Output of a DFT surrogate for possibly hypothetical materials

[ML-r²SCAN+rVV10] amorphous Te0.57As0.28Sb0.15 (remark: a learned potential made the glass): Young's modulus = 20 GPa
[ML-HSE06 with spin–orbit coupling] junction between Cd0.9375Hg0.0625S and InAs on GaSb(110) (remark: this method failed a lab check): valence-band edge of the first layer above that of the second layer = -1.2 eV
[ML-r²SCAN] (112) TaW2Co surface in Pmma: WF = 4.8 eV
[ML-r²SCAN+rVV10] RbH38C32BrN6 in P2: ΔHf = -0.1 eV atom⁻¹
[ML-HSE06 with spin–orbit coupling] junction between Zn0.6875Mg0.3125S0.125Se0.875 and ZnSe0.8125S0.1875 on InP(001) (remark: this method failed a lab check): valence-band edge of the first layer above that of the second layer = -0.3 eV
[ML-r²SCAN+rVV10 with HSE06 band edges] TiAl(101)/GaN(10−10) stack: n-type Schottky barrier = 0.9 eV
[ML-r²SCAN+U on a learned potential's paths] cadmium indate (CdIn2O4) in Cmcm, vacancy-mediated Cd self-diffusion, ion charge: 2, path: the easiest: activation energy for migration = 1.3 eV
[ML-r²SCAN] Ba2Nb2PbS2O5 in I4/mmm: plasma frequency = 2.6 eV